Machine-learning estimates, not calculations

Compound; Method; Remark; Result
monoclinic SrGa4O7(100)/orthorhombic TlF3(010); estimated r2SCAN+rVV10; -; separation work 1.12 J/m²
Zn(0001)/PtCoO2(11−20) interface; estimated r2SCAN+rVV10; this method has passed no lab check, and failed one on pairs that react; ideal work of separation (W_sep) 2.2 J/m²
hexagonal Cd(10-11)/cubic InAs(100); estimated r2SCAN+rVV10; this method failed a lab check: work of separation; separation work 1.1 J/m²
cubic YPt2(100)/hexagonal PtSn(10-10); estimated r2SCAN+rVV10; -; separation work 2.77 J/m²
cubic TbZn(110)/tetragonal TiAlN2(110) [rock salt (100)]; estimated r2SCAN+rVV10; -; separation work 1.85 J/m²
hexagonal Nb3Se4(11-20)/cubic PaN(100); estimated r2SCAN+rVV10; -; separation work 1.47 J/m²
tetragonal PaAs2(001)/cubic VIr3(110); estimated r2SCAN+rVV10; -; separation work 3.55 J/m²
hexagonal K3As(0001)/rhombohedral CaSnO3(0001); estimated r2SCAN+rVV10; -; separation work 1.32 J/m²
cubic Au(110)/tetragonal IrO2(110); estimated r2SCAN+rVV10; -; separation work 1.65 J/m²
cubic Fe4N(111)/hexagonal Ho(0001); estimated r2SCAN+rVV10; -; separation work 3.67 J/m²
monoclinic HfTe3(001)/cubic AlAs(110); estimated r2SCAN+rVV10; this method failed a lab check: work of separation; separation work 0.42 J/m²
P42/ncm AuI(001) on F-43m CdTe(100); estimated r2SCAN+rVV10; -; separation work 0.2 J/m²
orthorhombic IrGe(011)/cubic La(100); estimated r2SCAN+rVV10; -; separation work 3.5 J/m²
I-43m Pd16S7(110) on C2/m As2Te3(201); estimated r2SCAN+rVV10; this method failed a lab check: work of separation; separation work 1.57 J/m²
Pm-3m VIr3(110) on C2/c Y2MoO6(100); estimated r2SCAN+rVV10; this method failed a lab check: work of separation; separation work 2.33 J/m²
orthorhombic Ni2Si(001)/cubic Ti2C(110); estimated r2SCAN+rVV10; -; separation work 4.8 J/m²